Task: estimate the ML-DFT (r2SCAN) result for the interface between ScPt and CdSe(10-10).
Answer: interface energy per unit area -0.32 J m⁻²